Surrogate-model predictions

Within ML-predicted HSE06 hybrid DFT, Na on Zr's site next to interstitial Cr in monoclinic ZrO2 (space group P21/c) (remark: shallow levels aren't counted) is found to have a (-3/-2) level relative to the valence band maximum of 4.7 eV. Within ML-HSE06 hybrid DFT, the Na-N pair (Na_i–N_O) in monoclinic hafnium oxide (space group P21/c) (remark: shallow levels aren't counted) is found to have a (-2/0) level relative to the valence band maximum of 5.68 eV. Within estimated HSE06 hybrid DFT, the Zn-W pair (Zn_La–W_La) in rhombohedral perovskite lanthanum aluminate (remark: shallow levels aren't counted) is found to have a (-1/0) level relative to the valence band maximum of 4.22 eV. Within ML-predicted HSE06 hybrid DFT, the Mn-vacancy pair (Mn_i–V_Si) in diamond cubic silicon (remark: shallow levels aren't counted) is found to have a (0/+1) level relative to the valence band maximum of 0.36 eV. Within surrogate HSE06 hybrid DFT, diffusion of the Hf_Be-V_Be complex in wurtzite beryllium oxide (charge state -2) is found to have a migration barrier of 2.62 eV. The Zr-I pair (Zr_Al–I_N) in wurtzite aluminum nitride (space group P63mc) was studied in ML-HSE06 hybrid DFT, where its binding energy of the complex (neutral defects, positive if bound) equals 1.22 eV. Diffusion of the Mg_C-V_C complex in 4H-silicon carbide (charge state -2) was studied in ML-estimated r2SCAN meta-GGA, where its migration barrier equals 4.38 eV. Within ML-estimated HSE06 hybrid DFT, the Na-Be pair (Na_Ga–Be_Ga) in beta-gallium oxide (space group C2/m) (remark: shallow levels aren't counted) is found to have a (-3/-2) level relative to the valence band maximum of 2.32 eV. The Te-F pair (Te_Ge–F_Ge) in diamond-cubic germanium (space group Fd-3m) was studied in estimated HSE06 hybrid DFT (remark: shallow levels aren't counted), where its (0/+1) level's depth below the conduction band minimum equals 0.1 eV. The W-Sc pair (W_In–Sc_Ga) in IGZO (InGaZnO4) (space group P2/m) (compositionally ordered alloy) was studied in ML-predicted HSE06 hybrid DFT, where its binding energy of the complex (Sc_Ga⁰ + W_In⁺² -> (Sc_Ga–W_In)⁺², positive if bound) equals 0.09 eV. The O-Fe pair (O_i–Fe_i) in corundum (alumina) was studied in ML-estimated HSE06 hybrid DFT, where its binding energy of the complex (Fe_i⁺² + O_i⁰ -> (Fe_i–O_i)⁺², positive if bound) equals 0.68 eV. The S-F pair (S_O–F_O) in low quartz (silica) was studied in ML-predicted HSE06 hybrid DFT (remark: shallow levels aren't counted), where its (+1/+2) level relative to the valence band maximum equals 0.49 eV. The C-As pair (C_N–As_N) in zinc-blende boron nitride was studied in ML-predicted HSE06 hybrid DFT, where its binding energy of the complex (EF at the VBM, positive if bound) equals 1.19 eV. The Na-Mg pair (Na_i–Mg_Hf) in ordered Hf0.5Zr0.5O2 (space group Pc) (compositionally ordered alloy) was studied in estimated HSE06 hybrid DFT (remark: shallow levels aren't counted), where its (-1/+1) level relative to the valence band maximum equals 0.9 eV. I migration by the vacancy mechanism in GaN (space group P63mc) (wurtzite, on N's site, paired with a vacancy of N, charge +3) was studied in ML-estimated r2SCAN meta-GGA, where its migration barrier equals 3.99 eV. Within estimated HSE06 hybrid DFT, the Li-La pair (Li_i–La_Ge) in α-quartz germanium dioxide (space group P3121) (remark: shallow levels aren't counted) is found to have a (+1/+2) level relative to the valence band maximum of 0.75 eV.